YAuZn<sub>2</sub> intermetallic (Cmcm, no. 63) by ML-PBEsol+SOC => resistivity ρ at 300 K 29.4 uOhm cm
Ni<sub>2</sub>MnCrO<sub>6</sub> (nickel manganese chromium oxide) (P2<sub>1</sub>/c, no. 14) by ML-r2SCAN+U => hole mass 3.7 m₀
AsSbO<sub>4</sub> (I4<sub>1</sub>/amd, no. 141) by ML-DD-r2SCANH with spin-orbit coupling => estimated energy band gap 5.01 eV
ScPtPb intermetallic (F-43m, no. 216), (100)-oriented surface by ML-RPBE => RPBE E<sub>ad</sub>(CH<sub>3</sub>) 0.76 eV
amorphous In55Ge42W3 oxide by ML-r2SCAN+rVV10 (remark: a learned potential made the glass) => ΔE<sub>f</sub> -1.79 eV per atom
a-Ti<sub>0.86</sub>Si<sub>0.14</sub>O<sub>2</sub> by ML-r2SCAN with HSE06's shift (remark: a learned potential made the glass; this method failed a lab check) => estimated Tauc gap energy E<sub>T</sub> 4.09 eV
NiZn<sub>7</sub>O<sub>8</sub> (nickel zinc oxide) (P3m1, no. 156), interstitial Ni diffusion, ion charge: 2, path: the easiest by ML-HSE06 on a learned potential's paths => diffusion barrier 0.84 eV
hexagonal carbon(0001) grown on trigonal nickel ditelluride (0001) by ML-r2SCAN+rVV10 (remark: this method failed a lab check) => work of separation 0.34 J/m2
Nb3Au2 on β-Ga2O3(100) by ML-r2SCAN meta-GGA => specific interfacial energy -0.32 J/m2
Pca21 HfO2(100) on Pa-3 MgTe2(100) by ML-r2SCAN+rVV10 with HSE06 band edges => valence band lineup (film measured from the substrate) -3.57 eV
CdZnTe2 (P-4m2), Fe on Cd's site by ML-HSE06 hybrid DFT (remark: further charges may be stable) => transition level ε(+/0) measured from the VBM 0.02 eV
Na2MgScF7 (Imma) by ML-HSE06 hybrid DFT => estimated energy band gap 8.90 eV